Estimates from a network trained on simulations for possibly hypothetical materials (not first-principles results):

K<sub>0.5</sub>Ag<sub>0.5</sub>NbO<sub>3</sub>/SrTiO<sub>3</sub> heterojunction, coherently strained to (001)-oriented PbSnO<sub>3</sub> by an ML model of a dielectric-dependent hybrid + SOC (remark: this method failed a lab check) → band offset CBM(second layer) − CBM(first layer) 0.49 eV
tetragonal Mg<sub>9</sub>Ni<sub>12</sub>H<sub>2</sub>Pd<sub>14</sub> [I-42m, #121] by ML-r²SCAN → formation enthalpy -0.28 eV atom⁻¹